Surrogate-model predictions for real and hypothetical materials:

Crystal & Space group & System & Method & Remark & Midgap formation energy [eV] \\
\hline
yttrium bismuth oxide YBiO$_3$ & R3c & Si$_{\mathrm{Bi}}$ defect, in the growth environment that most promotes this defect & ML-r²SCAN with HSE06 band edges & further charges may be stable & 2.5 \\
ordered Hg$_{0.5}$Cd$_{0.5}$Se$_{0.5}$S$_{0.5}$ & I2$_1$2$_1$2$_1$ & Se$_{\mathrm{i}}$ defect, in the growth environment that most promotes this defect & ML-r²SCAN+rVV10 with HSE06 band edges & further charges may be stable & 1.3 \\